# ML estimates (not first-principles results)

(110)-oriented La5Mg4In4 surface (I4/m) / ML-r2SCAN / adsorption energy of F by r2SCAN: -2.9 eV
B1 MgO(100)/cubic PtP2(100) interface / ML-r²SCAN+rVV10 (remark: this method failed a lab check) / work of separation: 0.5 J/m²
high-temperature hexagonal BaAl2O4(0001)/monoclinic InTaO4(010) interface / ML-r²SCAN+rVV10 (remark: this method failed a lab check) / work of separation: 2.0 J/m²
Al3Sc(111) on HfSiO4(100) (zircon structure) / ML-r²SCAN+rVV10 with HSE06 band edges / electron barrier: 2.2 eV
NbAgO3 (Pnma), for T = 300 K / ML-r²SCAN+U / isotopically pure lattice thermal conductivity: 2.4 W/(m K)
crystalline PtC/a-ZrO2 interface / ML-r2SCAN (remark: a learned potential made the glass) / unrelaxed work of separation: 1.9 J/m²
AsTeSe glass (atomic ratio As:Te:Se = 57:8:35) / ML-r²SCAN+D3 (remark: a learned potential made the glass) / predicted gap without tail states: 1.4 eV
F-43m CdSe(100) on P63mc ZnO(10-10) / ML-r²SCAN+rVV10 (remark: this method failed a lab check) / work of separation: 1.0 J/m²
Fe5Ni10B18 (Cmmm), (131) surface / ML-r2SCAN / work function: 5.1 eV
(101)-oriented ErFeSi surface (Pnma) / ML-r2SCAN / work function: 3.0 eV
TiVMoNi (F-43m) / ML-r2SCAN / plasma frequency: 3.5 eV
(112)-oriented KY2CuS4 surface (Cmcm) / ML-r2SCAN / surface energy: 0.6 J/m²